{"formula": "Cu2GaSbO6", "sg": "R3, no. 146", "case": "at 300 K", "xc": "ML-r2SCAN", "heat capacity at constant volume (Cv) [MJ/(m³ K)]": 3.00}
{"formula": "LiZn2InS4", "sg": "P2_1/m, no. 11", "case": "at 300 K", "xc": "ML-r2SCAN+rVV10", "heat capacity at constant volume (Cv) [MJ/(m³ K)]": 1.77}
{"formula": "CuZnO(AsO4)", "sg": "Pnnm", "case": "at 300 K", "xc": "ML-r2SCAN", "heat capacity at constant volume (Cv) [MJ/(m³ K)]": 2.57}
{"formula": "Sr7NiRu8F48", "sg": "P1, no. 1", "case": "at 300 K", "xc": "ML-r2SCAN", "heat capacity at constant volume (Cv) [MJ/(m³ K)]": 2.47}
{"formula": "LiCuMg3S4", "sg": "R3m, no. 160", "case": "at 300 K", "xc": "ML-r2SCAN", "heat capacity at constant volume (Cv) [MJ/(m³ K)]": 2.01}
{"formula": "NpOAt4", "sg": "I4/m, no. 87", "case": "at 300 K", "xc": "ML-r2SCAN+rVV10", "heat capacity at constant volume (Cv) [MJ/(m³ K)]": 1.09}
{"formula": "LaNb3O9", "sg": "P-3c1", "case": "at 300 K", "xc": "ML-r2SCAN+U", "heat capacity at constant volume (Cv) [MJ/(m³ K)]": 2.46}
{"formula": "CaGaFeSi5O13", "sg": "Cc, no. 9", "case": "at 300 K", "xc": "ML-r2SCAN+U", "heat capacity at constant volume (Cv) [MJ/(m³ K)]": 2.10}
{"formula": "Rb3Cr11S18", "sg": "C2/m, no. 12", "case": "at 300 K", "xc": "ML-r2SCAN", "heat capacity at constant volume (Cv) [MJ/(m³ K)]": 1.90}
{"formula": "LaVTe4", "sg": "P-1, no. 2", "case": "at 300 K", "xc": "ML-r2SCAN+rVV10", "heat capacity at constant volume (Cv) [MJ/(m³ K)]": 1.19}
{"formula": "LaDy3Hg3Se3O6", "sg": "P-1", "case": "at 300 K", "xc": "ML-r2SCAN", "heat capacity at constant volume (Cv) [MJ/(m³ K)]": 1.92}
{"formula": "Sr2Mg(BO3)2", "sg": "C2/m, no. 12", "case": "at 300 K", "xc": "ML-r2SCAN", "heat capacity at constant volume (Cv) [MJ/(m³ K)]": 2.49}
{"formula": "I2SeO4", "sg": "P-1, no. 2", "case": "at 300 K", "xc": "ML-r2SCAN", "heat capacity at constant volume (Cv) [MJ/(m³ K)]": 1.83}
{"formula": "Bi12NiO20", "sg": "I222, no. 23", "case": "at 300 K", "xc": "ML-r2SCAN+U", "heat capacity at constant volume (Cv) [MJ/(m³ K)]": 2.20}
{"formula": "CsFe2SeO2", "sg": "Cmc2_1, no. 36", "case": "at 300 K", "xc": "ML-r2SCAN", "heat capacity at constant volume (Cv) [MJ/(m³ K)]": 1.62}
{"formula": "BaTiN2", "sg": "I41/amd", "case": "at 300 K", "xc": "ML-r2SCAN", "heat capacity at constant volume (Cv) [MJ/(m³ K)]": 1.97}